Machine-learning estimates, not calculations

formula; theory; remark; ideal work of separation [J m-2]
dimolybdenum nitride (001)/InGaO3(11-20); estimated r²SCAN+rVV10; this method failed a lab check: work of separation; 2.26
MgPd(100)/Ti8Se3(20-1); estimated r²SCAN+rVV10; -; 4